Machine-learning estimates, not calculations

## indium gallium zinc oxide (space group No. 10), H–Sc defect pair (H<sub>i</sub>–Sc<sub>Ga</sub>), ordered arrangement of the alloy atoms
estimated hybrid DFT (HSE06) results
binding energy (positive if they attract) (Sc_Ga(0) + H_i(+1) → Sc_Ga–H_i(+1)): 0.16 eV

## polar orthorhombic hafnium(IV) oxide (space group No. 29), Sc–Li defect pair (Sc<sub>Hf</sub>–Li<sub>Hf</sub>)
surrogate hybrid DFT (HSE06) results
remark: shallow levels aren't counted
transition level above valence band (0/-1): 1.13 eV

## α-quartz silicon(IV) oxide (space group No. 154), Cu–vacancy defect pair (Cu<sub>i</sub>–V<sub>Si</sub>)
estimated hybrid DFT (HSE06) results
remark: shallow levels aren't counted
transition level below conduction band (+1/0): 5.21 eV

## α-aluminum(III) oxide, vacancy–Be defect pair (V<sub>O</sub>–Be<sub>Al</sub>)
ML-predicted hybrid DFT (HSE06) results
binding energy (positive if they attract) (between neutral defects): 3.97 eV

## α-quartz germanium(IV) oxide, P–Nb defect pair (P<sub>Ge</sub>–Nb<sub>Ge</sub>)
ML-predicted hybrid DFT (HSE06) results
binding energy (positive if they attract) (Fermi level at mid-gap): -0.39 eV

## 2H-moly disulfide, Ta–Ta defect pair (Ta<sub>Mo</sub>–Ta<sub>Mo</sub>)
ML-estimated hybrid DFT (HSE06) results
remark: shallow levels aren't counted
transition level above valence band (-1/-2): 0.36 eV

## baddeleyite (zirconium(IV) oxide), Zn–Al defect pair (Zn<sub>Zr</sub>–Al<sub>Zr</sub>)
surrogate hybrid DFT (HSE06) results
binding energy (positive if they attract) (Al_Zr(-1) + Zn_Zr(0) → Al_Zr–Zn_Zr(-1)): 1.15 eV

## HfZrO4 (space group Pc), B on Zr's site next to Ca on Hf's site, an ordered alloy
estimated hybrid DFT (HSE06) results
binding energy (positive if they attract) (Fermi level at the host's own trapped hole's level): 1.47 eV

## zinc-blende gallium(III) antimonide, interstitial Mn (Mn<sub>i</sub>) diffusion, q = 0
ML-DFT (r2SCAN) results
migration barrier: 0.36 eV

## diamond-cubic carbon, interstitial Ag (Ag<sub>i</sub>) diffusion, q = +1
surrogate DFT (r2SCAN) results
migration barrier: 2.38 eV

## Ga2O3 (space group C2/m), Se migration by the vacancy mechanism, β-phase, on O's site, paired with a vacancy of O, charge 0
ML-estimated DFT (r2SCAN) results
migration barrier: 3.66 eV

## LiTaO3 (space group R3c), vanadium migration by the interstitial mechanism, rhombohedral, charge +2
ML-estimated DFT (r2SCAN) results
migration barrier: 2.3 eV